Machine-learning estimates, not calculations

{"compound": "α-aluminium oxide", "space_group": "R-3c, no. 167", "system": "As dopant on an O site paired with a Be dopant on an Al site (AsO–BeAl)", "method": "ML-estimated HSE06", "remark": "shallow levels aren't counted", "double donor level (+/2+) above E_v [eV]": 2.48}